Properties predicted by machine learning for possibly hypothetical materials:

## amorphous As9Ge5Se55S31
ML-r²SCAN+D3 results
remark: a learned potential made the glass
energy of formation per atom: 0.03 eV per atom